# Estimates from a network trained on simulations for known or invented materials (not calculations)

ML-r2SCAN predicts that Ag3(SeO4)F (P-43m) has an energy separation ΔE to the next valence band of 0.012 eV.

ML-r2SCAN gives KYHfS4 (#63) an energy separation ΔE to the next valence band of 0.067 eV.

ML-r2SCAN predicts that KScCl4 (#63) has an energy separation ΔE to the next valence band of 0.011 eV.

ML-r2SCAN predicts that Na6Cd3Si2GeO12 (#31) has an energy separation ΔE to the next valence band of 0.004 eV.

ML-r²SCAN+rVV10 gives C16H34N6O4S2 (P-1) an energy separation ΔE to the next valence band of 0.053 eV.

ML-r2SCAN gives Ag2Ca3Br8 (#12) an energy separation ΔE to the next valence band of 0.006 eV.

ML-r2SCAN gives AcGaO3 (#140) an energy separation ΔE to the next valence band of 0.001 eV.

ML-r2SCAN gives CaBiTe3 (#92) an energy separation ΔE to the next valence band of 0.002 eV.

ML-r2SCAN gives NiCd2Ti8O19 (#1) an energy separation ΔE to the next valence band of 0.089 eV.

ML-r2SCAN predicts that SiPN3 (#15) has an energy separation ΔE to the next valence band of 0.081 eV.

ML-r2SCAN gives LiVO3 (#15) an energy separation ΔE to the next valence band of 0.009 eV.

ML-r²SCAN+rVV10 predicts that RbAcSnS4 (#11) has an energy separation ΔE to the next valence band of 0.165 eV.

ML-r²SCAN+rVV10 predicts that PBr3 (Pnma) has an energy separation ΔE to the next valence band of 0.000 eV.

ML-r2SCAN gives Ta2O5 (Cmcm) an energy separation ΔE to the next valence band of 0.102 eV.

ML-r2SCAN gives CaYGa3OS6 (#62) an energy separation ΔE to the next valence band of 0.000 eV.

ML-r²SCAN+rVV10 gives CH10BN3 (#141) an energy separation ΔE to the next valence band of 0.000 eV.